## Sr<sub>2</sub>SeS (space group R-3m), Se<sub>S</sub>, under the most favorable growth conditions for the defect
ML-r²SCAN+rVV10 with HSE06 band edges results
remark: further charges may be stable
formation energy with the Fermi level at midgap: 0.0 eV

## LaY2O3F3 (space group Cm), F vacancy, in the growth that favours it most
ML-r²SCAN with HSE06 band edges results
remark: further charges may be stable
formation energy with the Fermi level at midgap: -0.8 eV

## praseodymium indate (space group Pnma), Sn<sub>In</sub>, under the most favorable growth conditions for the defect
ML-r²SCAN with HSE06 band edges results
remark: further charges may be stable
formation energy with the Fermi level at midgap: -0.7 eV

## La<sub>3</sub>CuGeS<sub>7</sub> (space group P6<sub>3</sub>), B<sub>i</sub>, under the most favorable growth conditions for the defect
ML-r²SCAN with HSE06 band edges results
remark: further charges may be stable
formation energy with the Fermi level at midgap: 2.6 eV

## TlZnPO4 (space group P21), O vacancy, in the growth that favours it most
ML-r²SCAN with HSE06 band edges results
remark: further charges may be stable
formation energy with the Fermi level at midgap: 1.6 eV

## La<sub>3</sub>HgAlTe<sub>7</sub> (space group Cm), Hg<sub>Al</sub>, under the most favorable growth conditions for the defect
ML-r²SCAN with HSE06 band edges results
remark: further charges may be stable
formation energy with the Fermi level at midgap: 0.2 eV

## Ho3Al5O12 (space group Ia-3d), Si on Al's site, in the growth that favours it most
ML-r²SCAN with HSE06 band edges results
remark: further charges may be stable
formation energy with the Fermi level at midgap: -1.3 eV

## HgZn<sub>2</sub>S<sub>3</sub> (space group Fdd2), Al<sub>Zn</sub>, under the most favorable growth conditions for the defect
ML-r²SCAN with HSE06 band edges results
remark: further charges may be stable
formation energy with the Fermi level at midgap: -0.2 eV